Surrogate-model predictions

Fm-3m Pt(111) on Pm-3m RbAu(110); surrogate r2SCAN+rVV10 (remark: this method failed a lab check: work of separation); work of separation 1.7 J/m²
film of B2 TmTl(100) on tetragonal Y2BiO2(103); surrogate r2SCAN+rVV10; work of separation 2.01 J/m²
film of NaCl-type ThP(100) on hexagonal Hf(10-10); surrogate r2SCAN+rVV10; work of separation 2.48 J/m²
Pbca PdSe2(001) on C2/c NdB3O6(10-1); surrogate r2SCAN+rVV10; work of separation 0.35 J/m²
film of tetragonal Ta3B2(100) on tetragonal AgLaOS(001); surrogate r2SCAN+rVV10 (remark: this method failed a lab check: work of separation); work of separation 3.21 J/m²
Pm-3m TiRe(110) on R-3c Cr2O3(01-12); surrogate r2SCAN+rVV10 (remark: this method failed a lab check: work of separation); work of separation 3.33 J/m²
film of monoclinic Pt6Si5(001) on rhombohedral KYS2(0001); surrogate r2SCAN+rVV10 (remark: this method failed a lab check: work of separation); work of separation 0.4 J/m²
Fm-3m YSe(100) on Cmcm Nb2B3(010); surrogate r2SCAN+rVV10; work of separation 1.85 J/m²
film of cubic ScPd3(100) on tetragonal Sn(110); surrogate r2SCAN+rVV10; work of separation 2.92 J/m²
film of monoclinic NbTe2(20-1) on orthorhombic Zr3AlN(021); surrogate r2SCAN+rVV10; work of separation 1.77 J/m²
film of orthorhombic Zr3AlN(001) on tetragonal Bi2O2Se(101); surrogate r2SCAN+rVV10 (remark: this method failed a lab check: work of separation); work of separation 2.48 J/m²
film of cubic AuZn(111) on cubic CdSe(110); surrogate r2SCAN+rVV10 (remark: this method failed a lab check: work of separation); work of separation 0.94 J/m²
film of orthorhombic Cu3Sn(001) on cubic SrTiO3(100); surrogate r2SCAN+rVV10 (remark: this method failed a lab check: work of separation); work of separation 0.73 J/m²
film of tetragonal Sr4P2O(001) on tetragonal Zr3GeO8(001); surrogate r2SCAN+rVV10; work of separation 1.16 J/m²
film of rhombohedral La4Ti3O12(0001) on rhombohedral IrF3(0001); surrogate r2SCAN+rVV10; work of separation 2.14 J/m²
Pm-3n Nb3Au(100) on Fm-3m SrO(100); surrogate r2SCAN+rVV10 (remark: this method failed a lab check: work of separation); work of separation 1.9 J/m²
film of C11b TaNi2(001) on hexagonal Ho(0001); surrogate r2SCAN+rVV10; work of separation 3.95 J/m²
film of orthorhombic NbB(010) on cubic V3Si(100); surrogate r2SCAN+rVV10; work of separation 5.37 J/m²
film of body-centered cubic Ta(110) on rhombohedral Bi2Te2Se(0001); surrogate r2SCAN+rVV10 (remark: this method failed a lab check: work of separation); work of separation 2.4 J/m²
film of hexagonal Be(0001) on cubic CsPbF3(100); surrogate r2SCAN+rVV10 (remark: this method failed a lab check: work of separation); work of separation 0.43 J/m²
film of cubic YIr2(110) on cubic GaP(110); surrogate r2SCAN+rVV10 (remark: this method failed a lab check: work of separation); work of separation 3.03 J/m²
film of hexagonal Hf5Ge3(0001) on hexagonal Zr5Si3(0001); surrogate r2SCAN+rVV10; work of separation 4.47 J/m²
film of cubic AgBr(111) on hexagonal CaIn2P2(0001); surrogate r2SCAN+rVV10; work of separation 0.96 J/m²
film of A15 Nb3Te(111) on cubic GaP(111)A; surrogate r2SCAN+rVV10 (remark: this method failed a lab check: work of separation); work of separation 3.13 J/m²
film of cubic NiMnSb(100) on orthorhombic Ag3PS4(100); surrogate r2SCAN+rVV10 (remark: this method failed a lab check: work of separation); work of separation 1.75 J/m²
Pa-3 PdAs2(111) on R-3m Sb(0001); surrogate r2SCAN+rVV10; work of separation 1.03 J/m²
film of tetragonal Sn(100) on orthorhombic Cu2ZnSiS4(110); surrogate r2SCAN+rVV10 (remark: this method failed a lab check: work of separation); work of separation 0.44 J/m²
film of tetragonal Ti5Se4(100) on hexagonal Pd2Ge(10-10); surrogate r2SCAN+rVV10; work of separation 1.31 J/m²
film of CrSi2-type TaGe2(0001) on tetragonal Ta2Se(001); surrogate r2SCAN+rVV10; work of separation 0.89 J/m²
Ag(001) coating on O-terminated PdCoO2(0001); surrogate r2SCAN+rVV10 (remark: this method has passed no lab check, and failed one on pairs that react); work of separation 2.55 J/m²
film of face-centered cubic Th(100) on face-centered cubic Pb(111); surrogate r2SCAN+rVV10; work of separation 1.83 J/m²
film of cubic PbTiO3(100) on orthorhombic SiS2(110); surrogate r2SCAN+rVV10; work of separation 0.37 J/m²